Machine-learning estimates for materials that may not exist (not first-principles results)

## Zn2AlSbN4 (space group P-1), Sb vacancy
ML-DFT-HSE06 results
remark: further charges may be stable
transition level below conduction band (+1/0): 0.41 eV